ML-r2SCAN+rVV10 shifted to the HSE06 gap gives Cs₃RbMo₂S₈ (P3̄m1) an α_dir(589 nm) of 0.0 per μm.
ML-r2SCAN+U predicts that Ca₄Ge₃FeSi₈O₂₄ (P1) has a D_calc of 3.37 g/cm3.
ML-DFT-r2SCAN predicts that Mg4Be2La5 (P2/m) has a perceptual lightness L* of 84.7.
ML-DFT-r2SCAN predicts that Mg3Pt2Ga (Immm) has a cohesive energy with SOC of 3.75 eV atom⁻¹.